Neural-network predictions (not first-principles results)

ML-r2SCAN meta-GGA predicts that Pt3Ir2V3 [Immm] (remark: probably metallic, and in good metals electrons carry most of the heat) has a κ_min of 1.02 W m-1 K-1.

ML-r2SCAN meta-GGA gives Cu4As6SeS12 [P23] a κ_min of 0.559 W m-1 K-1.

ML-r2SCAN meta-GGA gives Ag15Zn12Al5 [P63/mcm] (remark: probably metallic, and in good metals electrons carry most of the heat) a κ_min of 0.753 W m-1 K-1.

ML-r2SCAN meta-GGA gives AgPd3 [Cmmm] (remark: probably metallic, and in good metals electrons carry most of the heat) a κ_min of 0.785 W m-1 K-1.

ML-r2SCAN meta-GGA gives Ir2CoFe3 [Cmmm] (remark: probably metallic, and in good metals electrons carry most of the heat) a κ_min of 1.08 W m-1 K-1.

ML-r2SCAN meta-GGA gives AuNi2Ge4 [R-3m] (remark: probably metallic, and in good metals electrons carry most of the heat) a κ_min of 0.765 W m-1 K-1.

ML-r2SCAN meta-GGA gives Ba2Zn4Ge3Bi [P-4m2] (remark: probably metallic, and in good metals electrons carry most of the heat) a κ_min of 0.545 W m-1 K-1.

ML-r2SCAN+rVV10 predicts that C7H13Cl3HgN2 [Cc] has a κ_min of 0.612 W m-1 K-1.

ML-r2SCAN+rVV10 gives Ca2OTe [P4/nmm] a κ_min of 0.637 W m-1 K-1.

ML-r2SCAN+rVV10 predicts that GeS [Pnma] has a κ_min of 0.643 W m-1 K-1.

ML-r2SCAN meta-GGA gives RhCr7Al14Mn2 [R-3m] (remark: probably metallic, and in good metals electrons carry most of the heat) a κ_min of 1.37 W m-1 K-1.

ML-r2SCAN meta-GGA gives Pr2Pt3Se2 [I213] (remark: probably metallic, and in good metals electrons carry most of the heat) a κ_min of 0.461 W m-1 K-1.

ML-r2SCAN meta-GGA gives Sr2ZnSi2 [I4mm] (remark: probably metallic, and in good metals electrons carry most of the heat) a κ_min of 0.716 W m-1 K-1.

ML-r2SCAN meta-GGA predicts that Pd11V [Immm] (remark: probably metallic, and in good metals electrons carry most of the heat) has a κ_min of 0.87 W m-1 K-1.

ML-r2SCAN meta-GGA gives IrYLa2Ca [P4/mmm] (remark: probably metallic, and in good metals electrons carry most of the heat) a κ_min of 0.352 W m-1 K-1.

ML-r2SCAN meta-GGA predicts that Ho8SiAu4 [R-3m] (remark: probably metallic, and in good metals electrons carry most of the heat) has a κ_min of 0.397 W m-1 K-1.

ML-r2SCAN meta-GGA predicts that Y2ScPtCu2In3 [Amm2] (remark: probably metallic, and in good metals electrons carry most of the heat) has a κ_min of 0.647 W m-1 K-1.

ML-r2SCAN+U+rVV10 predicts that FeCdRb2K2Br8 [P-1] has a κ_min of 0.324 W m-1 K-1.

ML-r2SCAN meta-GGA predicts that Nb3Sc21Mg7C7N2 [F222] (remark: probably metallic, and in good metals electrons carry most of the heat) has a κ_min of 1.14 W m-1 K-1.

ML-r2SCAN meta-GGA gives Na2Ca3H6O8 [P-4m2] a κ_min of 1.55 W m-1 K-1.

ML-r2SCAN meta-GGA predicts that Ti2TbAs2Se2 [Immm] (remark: probably metallic, and in good metals electrons carry most of the heat) has a κ_min of 0.791 W m-1 K-1.

ML-r2SCAN meta-GGA gives V2DySi2 [I4/mmm] (remark: probably metallic, and in good metals electrons carry most of the heat) a κ_min of 1.04 W m-1 K-1.

ML-r2SCAN meta-GGA predicts that CdMg2As2 [Pmma] has a κ_min of 0.612 W m-1 K-1.

ML-r2SCAN meta-GGA predicts that CoRhSi [Pnma] (remark: probably metallic, and in good metals electrons carry most of the heat) has a κ_min of 1.35 W m-1 K-1.

ML-r2SCAN meta-GGA gives Pt4ScLi5 [P4/mmm] (remark: probably metallic, and in good metals electrons carry most of the heat) a κ_min of 0.731 W m-1 K-1.

ML-r2SCAN meta-GGA gives Zr3Si2Ni19Ge9 [P-1] (remark: probably metallic, and in good metals electrons carry most of the heat) a κ_min of 1.21 W m-1 K-1.

ML-r2SCAN meta-GGA predicts that InMgBi2Te6 [I4mm] (remark: probably metallic, and in good metals electrons carry most of the heat) has a κ_min of 0.290 W m-1 K-1.

ML-r2SCAN meta-GGA predicts that Ti3Ag2Al4 [Cmme] (remark: probably metallic, and in good metals electrons carry most of the heat) has a κ_min of 1.14 W m-1 K-1.

ML-r2SCAN+rVV10 predicts that Cs2ZnBi2 [Cmcm] has a κ_min of 0.209 W m-1 K-1.

ML-r2SCAN+rVV10 gives ordered Mg0.2Cd0.8Se [I-4] a κ_min of 0.432 W m-1 K-1.

ML-r2SCAN meta-GGA gives Ca3HfZn8Pd10 [Pm] (remark: probably metallic, and in good metals electrons carry most of the heat) a κ_min of 0.716 W m-1 K-1.

ML-r2SCAN meta-GGA predicts that Pd2CoLa3 [P4/mmm] (remark: probably metallic, and in good metals electrons carry most of the heat) has a κ_min of 0.451 W m-1 K-1.